ML-r2SCAN meta-GGA predicts that a-Al2O3 covered by Nb3Au (remark: a learned potential made the glass) has an unrelaxed work of separation of 1.7 J m-2. ML-r2SCAN meta-GGA gives a-HfSiO4 covered by Au3Si (remark: a learned potential made the glass) an unrelaxed work of separation of 0.6 J m-2. ML-r2SCAN meta-GGA gives a-HfO2 covered by crystalline OsC (remark: a learned potential made the glass) an unrelaxed work of separation of 1.8 J m-2. ML-r2SCAN meta-GGA predicts that a-ZrO2 covered by crystalline V3ScN4 (remark: a learned potential made the glass) has an unrelaxed work of separation of 1.9 J m-2. ML-r2SCAN meta-GGA predicts that crystalline NiTi on amorphous HfSiO4 (remark: a learned potential made the glass) has an unrelaxed work of separation of 2.9 J m-2. ML-r2SCAN meta-GGA gives a-ZrO2 covered by AlY (remark: a learned potential made the glass) an unrelaxed work of separation of 3.5 J m-2. ML-r2SCAN meta-GGA predicts that a-Al2O3 covered by Tc3Pt (remark: a learned potential made the glass) has an unrelaxed work of separation of 1.9 J m-2. ML-r2SCAN meta-GGA gives a-HfSiO4 covered by crystalline WAlC2 (remark: a learned potential made the glass) an unrelaxed work of separation of 1.3 J m-2. ML-r2SCAN meta-GGA gives a-Al2O3 covered by Os3Sn, interfacial oxygen 7 nm⁻² (remark: a learned potential made the glass) an unrelaxed work of separation of 1.6 J m-2. ML-r2SCAN meta-GGA predicts that a-ZrO2 covered by W3Be, interfacial oxygen 2 nm⁻² (remark: a learned potential made the glass) has an unrelaxed work of separation of 3.3 J m-2. ML-r2SCAN meta-GGA predicts that a-ZrO2 covered by largely disordered Be3Pt, interfacial oxygen 4.5 nm⁻² (remark: a learned potential made the glass) has an unrelaxed work of separation of 4.1 J m-2. ML-r2SCAN meta-GGA gives a-HfSiO4 covered by Ca3Re (remark: a learned potential made the glass) an unrelaxed work of separation of 2.7 J m-2. ML-r2SCAN meta-GGA predicts that a-ZrO2 covered by crystalline VN, interfacial oxygen 2 nm⁻² (remark: a learned potential made the glass) has an unrelaxed work of separation of 3.1 J m-2. ML-r2SCAN meta-GGA predicts that crystalline Ta3YN4 on amorphous HfSiO4 (remark: a learned potential made the glass) has an unrelaxed work of separation of 1.2 J m-2. ML-r2SCAN meta-GGA gives a-Al2O3 covered by Tl3Sr (remark: a learned potential made the glass) an unrelaxed work of separation of 1.2 J m-2. ML-r2SCAN meta-GGA gives a-Al2O3 covered by Be3La (remark: a learned potential made the glass) an unrelaxed work of separation of 2.6 J m-2. ML-r2SCAN meta-GGA predicts that a-HfSiO4 covered by Bi3La (remark: a learned potential made the glass) has an unrelaxed work of separation of 1.0 J m-2. ML-r2SCAN meta-GGA gives Co3Bi on amorphous HfO2 (remark: a learned potential made the glass) an unrelaxed work of separation of 0.2 J m-2. ML-r2SCAN meta-GGA gives a-ZrO2 covered by Sb3Ru (remark: a learned potential made the glass) an unrelaxed work of separation of 0.2 J m-2. ML-r2SCAN meta-GGA predicts that Tl3Rh on amorphous Al2O3 (remark: a learned potential made the glass) has an unrelaxed work of separation of 0.3 J m-2. ML-r2SCAN meta-GGA gives a-HfO2 covered by CaW (remark: a learned potential made the glass) an unrelaxed work of separation of 2.8 J m-2. ML-r2SCAN meta-GGA predicts that a-Al2O3 covered by Os3Nb (remark: a learned potential made the glass) has an unrelaxed work of separation of 2.3 J m-2. ML-r2SCAN meta-GGA gives a-Al2O3 covered by Mn3Ga, interfacial oxygen 2 nm⁻² (remark: a learned potential made the glass) an unrelaxed work of separation of 1.5 J m-2. ML-r2SCAN meta-GGA gives a-SiO2 covered by Ca3Nb (remark: a learned potential made the glass) an unrelaxed work of separation of 3.1 J m-2. ML-r2SCAN meta-GGA gives TaY on amorphous Al2O3 (remark: a learned potential made the glass) an unrelaxed work of separation of 3.5 J m-2. ML-r2SCAN meta-GGA gives crystalline Mo3Ir on amorphous ZrO2 with 2 O/nm² between them (remark: a learned potential made the glass) an unrelaxed work of separation of 3.2 J m-2. ML-r2SCAN meta-GGA predicts that a-ZrO2 covered by Si3W (remark: a learned potential made the glass) has an unrelaxed work of separation of 1.8 J m-2. ML-r2SCAN meta-GGA gives crystalline TaAuC2 on amorphous ZrO2 with 4.5 O/nm² between them (remark: a learned potential made the glass) an unrelaxed work of separation of 3.2 J m-2. ML-r2SCAN meta-GGA gives Pt3Zn on amorphous ZrO2 (remark: a learned potential made the glass) an unrelaxed work of separation of 1.5 J m-2. ML-r2SCAN meta-GGA gives a-Al2O3 covered by crystalline Ti3HfC4 (remark: a learned potential made the glass) an unrelaxed work of separation of 1.4 J m-2. ML-r2SCAN meta-GGA predicts that a-ZrO2 covered by Lu, interfacial oxygen 7 nm⁻² (remark: a learned potential made the glass) has an unrelaxed work of separation of 4.9 J m-2. ML-r2SCAN meta-GGA predicts that a-SiO2 covered by CrIr (remark: a learned potential made the glass) has an unrelaxed work of separation of 1.1 J m-2.